{"formula": "tetragonal Nb5N4", "sg": "I4/m", "case": "N interstitial migration, path: the easiest", "xc": "ML-r²SCAN on a learned potential's paths", "migration barrier E_m [eV]": 1.8}
{"formula": "tetragonal Cr2MgO4", "sg": "I41/acd", "case": "O interstitial migration, path: the easiest", "xc": "ML-r²SCAN+U on a learned potential's paths", "migration barrier E_m [eV]": 0.5}
{"formula": "orthorhombic BaRuIn4", "sg": "Pmma", "case": "Ba diffusion via vacancies, path: the easiest", "xc": "ML-r²SCAN on a learned potential's paths", "migration barrier E_m [eV]": 1.5}
{"formula": "hexagonal Ge2SO5", "sg": "P-62m", "case": "O diffusion via vacancies, ion charge: -2, path: the easiest", "xc": "ML-r²SCAN on a learned potential's paths", "migration barrier E_m [eV]": 0.5}
{"formula": "monoclinic BaLaYHfO6", "sg": "P21", "case": "O diffusion via vacancies, ion charge: -2, path: the easiest", "xc": "ML-r²SCAN on a learned potential's paths", "migration barrier E_m [eV]": 0.5}
{"formula": "monoclinic DyOsO4Cl", "sg": "C2/m", "case": "Cl diffusion via vacancies, ion charge: -1, path: the easiest", "xc": "ML-r²SCAN on a learned potential's paths", "migration barrier E_m [eV]": 1.1}
{"formula": "orthorhombic Ba2ZrS4", "sg": "Pbam", "case": "Ba diffusion via vacancies, ion charge: 2, path: the easiest", "xc": "ML-r²SCAN on a learned potential's paths", "migration barrier E_m [eV]": 0.7}
{"formula": "monoclinic Y2Ti2O3", "sg": "C2/m", "case": "O interstitial migration, path: the easiest", "xc": "ML-r²SCAN on a learned potential's paths", "migration barrier E_m [eV]": 1.3}
{"formula": "triclinic Ca2MgO3", "sg": "P1", "case": "Mg diffusion via vacancies, ion charge: 2, path: the easiest", "xc": "ML-r²SCAN on a learned potential's paths", "migration barrier E_m [eV]": 2.3}
{"formula": "orthorhombic Zr2SiB", "sg": "Immm", "case": "B diffusion via vacancies, path: the easiest", "xc": "ML-r²SCAN on a learned potential's paths", "migration barrier E_m [eV]": 2.2}
{"formula": "orthorhombic La2ThMo", "sg": "Immm", "case": "Mo interstitial migration, path: the easiest", "xc": "ML-r²SCAN on a learned potential's paths", "migration barrier E_m [eV]": 0.5}
{"formula": "cubic gadolinium monosulfide (GdS)", "sg": "Fm-3m", "case": "S diffusion via vacancies, path: the easiest", "xc": "ML-r²SCAN on a learned potential's paths", "migration barrier E_m [eV]": 2.3}